## ordered CsIn0.5Al0.5Te2 (space group P4/nbm, #125), temperature: 300
ML-r²SCAN+rVV10 results
r2SCAN-BTE orientationally averaged lattice thermal conductivity at room temperature in the isotopically pure limit: 1.06 W m⁻¹ K⁻¹

## Ga2GeS (space group Pna21), (100) surface
ML-r²SCAN+rVV10 results
ionization potential (IP): 5.15 eV

## PbSnO3/BaxPb1−xHfO3 (x = 0.5), coherently strained to (001)-oriented NaSbO3
an ML model of a dielectric-dependent hybrid+SOC results
remark: this method failed a lab check
valence band offset Ev(PbSnO3) − Ev(Ba0.5Pb0.5HfO3): -0.05 eV

## AuBa6P2N (space group P21/c, #14)
ML-DFT-r2SCAN results
bulk modulus B0: 30.0 GPa

## CaAu2Sn (space group Fm-3m)
ML-DFT-r2SCAN results
room-temperature resistivity: 34.7 μΩ·cm

## Pt3Sn(111) on CdF2(111) (fluorite structure)
ML-r²SCAN+rVV10 with HSE06 band edges results
φBn: 0.90 eV

## lead selenide (space group Fm-3m, #225), Cu(i) defect
an ML model of the study of a defect (r²SCAN+rVV10, against HSE06's band edges) results
remark: further charges may be stable
defect formation enthalpy at mid-gap EF under the growth conditions most favourable to the defect: 0.88 eV

## RhNaO2 (space group R-3m, #166), (0001) face, from the bulk band edges
ML-DFT-HSE06 results
ionization potential (IP): 2.40 eV